Estimated by a model fitted to DFT

ML-r²SCAN+rVV10 gives cubic ScSe(100) on a cubic SrTiO3(110) substrate (remark: this method failed a lab check: work of separation) a work of separation of 1.32 J/m². ML-r²SCAN+rVV10 predicts that Pnma PdSi(011) on Pm-3m BaNbO3(100) has a work of separation of 1.69 J/m². ML-r²SCAN+rVV10 predicts that tetragonal MoSi2(110) on an orthorhombic InS(010) substrate (remark: this method failed a lab check: work of separation) has a work of separation of 1.56 J/m². ML-r²SCAN+rVV10 predicts that tetragonal W5Si3(100) on an orthorhombic RuSb2(101) substrate (remark: this method failed a lab check: work of separation) has a work of separation of 2.55 J/m². ML-r²SCAN+rVV10 predicts that cubic LiBr(100) on a tetragonal NaMgAs(001) substrate has a work of separation of 0.28 J/m². ML-r²SCAN+rVV10 gives hexagonal TaB2(0001) on a cubic MgAu(111) substrate a work of separation of 3 J/m². ML-r²SCAN+rVV10 predicts that hexagonal NbB2(10-11) on an orthorhombic Y3Ge4(001) substrate has a work of separation of 2.1 J/m². ML-r²SCAN+rVV10 predicts that tetragonal Bi2O2Te(103) on a rhombohedral LaCuO2(01-12) substrate has a work of separation of 0.8 J/m².